Estimates, from a fitted model

# ML-estimated volume per atom [Å³ per atom]; ML-estimated incompressibility [gigapascals]; ML-estimated rigidity [GPa]; ML-estimated thermal conductivity [W/(m K)]; ML-estimated formation enthalpy [eV/atom]
Cs3 Fe3 O16 V4 = 16.67, 45, 23.3, 2.17, -2.2
F2 H8 N3 O4 Os1 P2 = 10.11, 24, 12.9, 1.82, -1.2
Ca2 O9 P2 V1 = 12.05, 90, 45.6, 2.28, -3.0
F6 O1 Sn2 V1 = 15.59, 30, 15.8, 1.20, -2.6
Ca2 O7 Sn2 Zn1 = 12.44, 150, 54, 2.58, -2.4
O9 Pd1 Pr1 Rb1 W3 = 13.40, 140, 61, 2.20, -2.3
Co2 Cu1 I1 O2 = 16.90, 44, 21.0, 2.80, -0.9
Na1 Rb1 Te1 (P4/nmm) = 36.9, 17, 8.8, 1.06, -1.2